# Surrogate-model predictions for materials that may not exist (not calculations)

1. Ca₂Au₃Zn₄Sn in P4̄m2: ML-r²SCAN plasma frequency 5.13 eV
2. Ti₄Ga₂C₃ in R3̄m: ML-r²SCAN plasma energy in r2SCAN 3.59 eV
3. Pd₄Cu₃Ag₂ in C2/m: ML-r²SCAN plasma frequency 5.46 eV
4. Li2YNi4Sb9Pt8 in I4/mmm: ML-r2SCAN, from the Fermi surface mean plasma frequency 3.72 eV
5. Sc₃Cu₄Ga₂ in C2/m: ML-r²SCAN plasma frequency 4.12 eV
6. CaCo₂Si₂ in I4/mmm: ML-r²SCAN plasma frequency 4.10 eV
7. MoGe in P2₁3: ML-r²SCAN plasma frequency 3.69 eV
8. LaZr₆Ti₂Ag₃Pd₂ in R3m: ML-r²SCAN plasma frequency 2.29 eV
9. V₂O in Pnnm: ML-r2SCAN, from the Fermi surface mean plasma frequency 2.79 eV
10. Ce₃O₃S₂ in Pnma: ML-r²SCAN plasma frequency 0.30 eV
11. Hf₃Mo₃SP₂ in P6̄2m: ML-r²SCAN plasma frequency 2.97 eV
12. CoPd2S6 in R-3m: ML-r2SCAN+rVV10 plasma frequency 2.51 eV
13. Nb₃V₂W₄ in P3̄m1: ML-r²SCAN plasma frequency 6.14 eV
14. In3Ga2 in R-3m: ML-r2SCAN+rVV10, from the Fermi surface mean plasma frequency 9.18 eV
15. Sr₂Zn₂Ga in C2/c: ML-r²SCAN plasma frequency 2.78 eV
16. Sc₁₂B₅Ga in Immm: ML-r²SCAN plasma frequency 1.44 eV
17. RuRh₃In₄ in Cmmm: ML-r2SCAN+rVV10 plasma frequency 4.28 eV
18. Fe₂Ni₃PtSn₄ in Cm: ML-r²SCAN plasma frequency 3.67 eV
19. Ba₂Pd₄AuIn₃ in P4̄m2: ML-r²SCAN plasma frequency 4.28 eV
20. Mn7Al5Co3Pt3 in Amm2: ML-r²SCAN plasma frequency 3.13 eV
21. ZrCo₂C₂ in P3̄m1: ML-r²SCAN plasma frequency 3.71 eV
22. ordered Hf₀.₅Ti₁.₅C in P3̄m1: ML-r²SCAN plasma frequency 2.75 eV
23. Ba2Ag3Ga4Sn in P-4m2: ML-r²SCAN plasma frequency 4.15 eV
24. LaZr₈RuN₄ in P6̄m2: ML-r²SCAN plasma frequency 2.74 eV
25. SrCr₅Se₈ in Cm: ML-r²SCAN plasma frequency 0.87 eV
26. SrHgAl in Imm2: ML-r²SCAN plasma frequency 3.40 eV
27. MnCu₆Ag₉Pd₃ in R3̄: ML-r²SCAN plasma frequency 5.63 eV
28. ZrMnNiAl₅ in I4mm: ML-r²SCAN plasma frequency 3.24 eV
29. BaAu6Sb2 in P4/mmm: ML-r²SCAN plasma frequency 4.56 eV
30. Y₅AlBi₂ in Pnma: ML-r2SCAN+rVV10 plasma frequency 1.47 eV
31. BaSrSi2Rh4 in Pmmn: ML-r²SCAN plasma frequency 3.08 eV
32. CuHgSe₂ in R3m: ML-r²SCAN plasma frequency 3.47 eV